{"formula": "orthorhombic Ni2 O8 Ti3", "sg": "Pmn2₁", "xc": "ML-r²SCANh", "remark": "without LO-TO splitting", "highest-frequency Γ mode without LO–TO splitting [cm⁻¹]": 773}